Nd7Ni6Mg2Zn (Amm2) by ML-r2SCAN => modulus of elasticity in shear 20.3 GPa
ZnGeC (P2$_1$/c, monoclinic) by ML-r2SCAN+rVV10 => bulk elastic modulus 89 GPa
ZrPdZn$_2$ (Cmcm, orthorhombic) by ML-r2SCAN => resistivity ρ at 300 K 40.0 μΩ-cm
PbTi$_{0.75}$Zr$_{0.25}$O$_3$/SrTi$_{0.75}$Zr$_{0.25}$O$_3$ heterojunction, strained to LaGa$_{0.25}$In$_{0.75}$O$_3$ (001) by an ML model of a dielectric-dependent hybrid + SOC (remark: this method failed a lab check) => band offset CBM(SrZr$_{0.25}$Ti$_{0.75}$O$_3$) − CBM(PbZr$_{0.25}$Ti$_{0.75}$O$_3$) 0.25 eV
Ti2CuO (Cmcm), (001) surface by ML-r2SCAN => electron work function 3.59 eV
SrF$_2$(110)/Al(111) interface by ML-r2SCAN+rVV10 with HSE06 band edges => n-type Schottky barrier 2.62 eV
polar orthorhombic hafnia-type ZrO$_2$(100)/Mo(110) interface by ML-r2SCAN+rVV10 with HSE06 band edges => n-type Schottky barrier 1.37 eV
Y$_3$Mg$_2$Ga (P$\bar{3}$m1, trigonal) by ML-r2SCAN => Drude plasma frequency 2.82 eV